Surrogate-model predictions

Crystal  Space group  System  Method  Remark  Result
Cu2O  Pn-3m  Al substituting for Cu next to an extra H atom between lattice sites  ML-HSE06  -  binding energy (positive if they attract) (Al_Cu(+2) + H_i(0) → Al_Cu–H_i(+2)) -0.1 eV
hexagonal BN  -  Ti on the B sublattice adjacent to Cu at a site normally held by B  ML-HSE06  -  energy lowering upon pairing, Cu_B(-1) + Ti_B(0) → Cu_B–Ti_B(-1) 2.29 eV
zircon, ZrSiO4  -  Mo on Si's site next to Se on O's site  ML-estimated HSE06  -  binding energy when E_F lies at the valence band's top -1.15 eV
zinc-blende GaAs  -  As monovacancy and Ni at an interstitial site on neighbouring sites  ML-estimated HSE06  shallow levels aren't counted  transition level above valence band (0/-1) 0.77 eV